Estimates, from a fitted model

For each compound: ML-estimated bulk modulus [gigapascals]; ML-estimated highest zone-center phonon frequency [meV]; ML-estimated characteristic Debye temperature [K]; ML-estimated volume per atom [Å³/atom]
K3Ca3Sn2I4Cl9 | 17.5 31.5 162 32.9
NdMnAsO0.9F0.1 (P4/nmm, No. 129) | 75 51.7 286 18.44
Gd0.9Ho0.1B4 | 176 144 672 10.40
RhMnTiSn | 156 30.4 402 15.17
BaS0.1Te0.9 | 34.0 17.2 174 41.3
Sb1.3P0.7O3 | 27.2 128 271 15.87
Hf2TbC3 | 198 76.9 504 13.79
Gd2Hg5S2Br2O11 | 51 125 194 17.58
Cr2SiSe4 | 41.8 58.0 243 21.6
Zn0.04Cd0.96Se | 53 24.8 185 27.8
Ga3P2O9 | 48.4 150 401 12.83
SrCe0.96Dy0.04O2.925 | 112 73.6 402 15.72
HfGa12 | 71 27.8 253 17.75
TbFe3GeO8 | 175 97.8 505 11.38
Cu2Si3O8 | 79 133 508 11.43
CaBrGe3 | 41.4 32.7 246 24.1
Sb6TeMo3 | 112 33.5 280 22.5
SrZn2Bi2 (P-3m1, No. 164) | 44.3 20.2 177 28.8
Zr0.1V0.9 (Im-3m, No. 229) | 149 37.8 345 14.83
Bi7Mo3 | 63 23.1 158 25.5
Se(FeGa3)4 | 94 38.6 358 16.12
YTlS | 59 34.0 197 25.1
YbGePt2 | 153 28.4 198 17.39
CaFeGe2O6 | 108 106 447 12.04
BaO6Ti2Zn | 123 98.0 444 12.05
Al0.5012Sn0.2148Ni0.9894Cu0.2946 (Pm-3m) | 155 40.9 361 12.53
HoHSe0.85S0.15 | 86 120 316 16.66
Na2Ni2GeWO8 | 98 110 423 11.61
La4Mn2P5 | 78 40.3 300 22.6
CaNiSbF (Cmme, No. 67) | 70 42.7 271 18.15
O11Se4Tb2 | 41.3 111 270 14.63
LiMn2 | 66 45.3 401 14.09